A fitted model's guesses for materials that may not exist (not calculations)

Ag2 As2 Fe1 Mn3 Ni3 O24 P4 V1 (P1) | ML-r2SCAN+U | energy of formation -1.9 eV/atom
Au1 Ca1 Pd3 (211) (Imma) | ML-DFT-r2SCAN | work function 4.2 eV